Surrogate-model predictions

| Crystal | Method | Remark | Work of separation [J/m²] |
|---|---|---|---|
| β-Zr₂N₂S(0001) on zircon-type CaCrO₄(100) | ML-predicted r²SCAN+rVV10 | - | 1 |
| C49 HfGe₂(010) on tetragonal TiAl₃(101) | ML-predicted r²SCAN+rVV10 | - | 2.8 |
| Fm-3m LaMg3(111) on Pnma Ca2Sn(100) | ML-predicted r²SCAN+rVV10 | this method failed a lab check: work of separation | 1.6 |
| monoclinic SrBi₂O₄(100) on tetragonal BaTiO₃(210) | ML-predicted r²SCAN+rVV10 | - | 0.7 |
| hexagonal VB₂(10-11) on orthorhombic ScAlN₂(100) [wurtzite (11-20)] | ML-predicted r²SCAN+rVV10 | this method failed a lab check: work of separation | 1.8 |
| cubic Laves phase ZrW₂(111) on cubic LaMg(111) | ML-predicted r²SCAN+rVV10 | - | 3.7 |
| normal spinel MgIn₂S₄(100) on tetragonal Ba₂OTe(001) | ML-predicted r²SCAN+rVV10 | - | 0.6 |
| tetragonal MoO₂(001) on rhombohedral Pt₃Te₄(0001) | ML-predicted r²SCAN+rVV10 | - | 0.9 |
| tetragonal NbRu(111) on cubic VH₂(111) | ML-predicted r²SCAN+rVV10 | - | 3.4 |
| tetragonal Cu₂CdSiTe₄(001) on cubic KHgF₃(100) | ML-predicted r²SCAN+rVV10 | - | 0.8 |
| B35 CoSn(10-10) on cubic ZrN(100) | ML-predicted r²SCAN+rVV10 | - | 2.4 |
| orthorhombic PtSi(011) on cubic LaAlO₃(110) | ML-predicted r²SCAN+rVV10 | this method failed a lab check: work of separation | 1.5 |
| CsCl-type HoRh(110) on calcium ferrite-type SrIn₂O₄(001) | ML-predicted r²SCAN+rVV10 | this method failed a lab check: work of separation | 2.5 |
| Ca(001) on GeO2(101) (rutile structure) | ML-predicted r²SCAN+rVV10 | this method failed a lab check: a work of adhesion's change between two substrates | 3.6 |
| tetragonal NbPd₃(101) on tetragonal CdSnAs₂(110) | ML-predicted r²SCAN+rVV10 | this method failed a lab check: work of separation | 2.6 |
| hexagonal SrPd₅(10-10) on ε-GaSe(0001) | ML-predicted r²SCAN+rVV10 | this method failed a lab check: work of separation | 1 |
| D8m W₅Si₃(101) on monoclinic CoGe(100) | ML-predicted r²SCAN+rVV10 | - | 3.5 |
| tetragonal Ni₃P(101) on rhombohedral CaCO₃(0001) | ML-predicted r²SCAN+rVV10 | this method failed a lab check: work of separation | 0.8 |
| cubic ScAl₃(110) on face-centered cubic Ag(111) | ML-predicted r²SCAN+rVV10 | - | 2 |
| hexagonal NiSb(10-11) on cubic YSb(100) | ML-predicted r²SCAN+rVV10 | - | 1.6 |
| NiAs-type RhTe(10-10) on tetragonal MgSiAs₂(101) | ML-predicted r²SCAN+rVV10 | this method failed a lab check: work of separation | 0.9 |
| P6322 Ni3N(10-11) on I4/mcm W2B(101) | ML-predicted r²SCAN+rVV10 | - | 5.3 |
| Li(110) on a TaN-terminated TaN(11−21) (ε-TaN structure) substrate | ML-predicted r²SCAN+rVV10 | this method has passed no lab check, and failed one on pairs that react | 2.2 |
| cubic V₃Si(111) on orthorhombic SrZnO₂(001) | ML-predicted r²SCAN+rVV10 | this method failed a lab check: work of separation | 2.5 |
| Cu3Au-type NbIr₃(100) on tetragonal AlGaAs₂(100) [zincblende (110)] | ML-predicted r²SCAN+rVV10 | this method failed a lab check: work of separation | 3.5 |
| hexagonal MnBi(10-10) on trigonal SrMg₂N₂(10-11) | ML-predicted r²SCAN+rVV10 | this method failed a lab check: work of separation | 0.7 |
| cubic Laves phase NdMg₂(111) on hexagonal Tc(0001) | ML-predicted r²SCAN+rVV10 | - | 3.1 |
| cubic NaF(100) on rhombohedral CdCl₂(0001) | ML-predicted r²SCAN+rVV10 | - | 0.2 |
| monoclinic ZrSe₃(001) on cubic CsPbF₃(100) | ML-predicted r²SCAN+rVV10 | - | 0.3 |
| cubic YH₂(110) on cubic ErSb(100) | ML-predicted r²SCAN+rVV10 | - | 1.3 |
| matlockite-type NdOCl(001) on rhombohedral RbLuS₂(10-11) | ML-predicted r²SCAN+rVV10 | - | 0.3 |
| hexagonal MgB₂(10-11) on hexagonal LaGa₂(10-12) | ML-predicted r²SCAN+rVV10 | - | 1.8 |